Crystal	Space group	Case	Functional	Result
LiBSe2	P-1	(-111) surface	ML-r2SCAN+rVV10	tensile surface stress averaged over directions 0.07 N/m
AgB11O17	Ama2	-	ML-r2SCAN shifted to the HSE06 gap	onset of direct absorption at 10 per μm 8.20 eV
C6H9ClN2O6Se	P1	-	ML-r2SCAN+rVV10	distance to the next valence band 0.112 eV
FeTa5	R32	-	ML-DFT-r2SCAN	permittivity at 633 nm (ε1) -4.3
MgPd6Si	P4/mmm	-	ML-DFT-r2SCAN	width of hyperbolic range 0.000 eV
As4SSn5	I4/mmm	-	ML-r2SCAN+rVV10	reflectance (dip in reflectance) 63.2 %
Ni8Sc3Sn	R3m	-	ML-DFT-r2SCAN	interband ε2 (3 eV) 13.3
F12KMo3Rb2	R-3m	-	ML-r2SCAN+U shifted to the HSE06 gap	refractive index at 589 nm (along c) 1.53
Cu6PdPt	P4/mmm	-	ML-DFT-r2SCAN	lowest plasma frequency 6.43 eV
Au2Cu20O32SnSr7	P4/nmm	-	ML-r2SCAN+U	widest phonon gap 6 cm-1
cobalt(II) tellurite	Pbca	-	ML-r2SCAN shifted to the HSE06 gap	refractive index at 589 nm (along c) 2.19
Cr2Ni28Sc14Si29Zr7	Immm	-	ML-DFT-r2SCAN	absorption of a small sphere in water (400 to 700 nm) 13.5 μm²/μm³
Co4CrFeSi2	P4/mmm	-	ML-DFT-r2SCAN	elastic constant (C13) 177 GPa
Be15O21RaTi2Zn	Amm2	-	ML-r2SCANh	predicted least direct gap 4.48 eV
C8H7CoLaO5	P-1	-	ML-r2SCAN+rVV10 shifted to the HSE06 gap	refractive index at long wavelengths 1.78
CuGe3Se4	R-3m	-	ML-r2SCAN+rVV10	size of the spin polarisation at Fermi level 5.2 %